Estimates, from a fitted model

# ML-estimated Debye temperature [K]; ML-estimated hardness [GPa]; ML-estimated rigidity modulus [GPa]
LaAs3Rh, 300 5.8 52
GdSi2, 340 4.31 43.5
SbNO, 230 3.64 19.0
Sr3Li2V2Cl4O7, 320 2.49 22.3
Zr1.12Ir0.931Pt0.049Sb0.9, 290 8.1 71
AgSb3, 180 1.67 19.3
Na2Sb7H27N9, 240 1.50 8.0
Cd0.02Pb0.98S, 190 0.65 29.3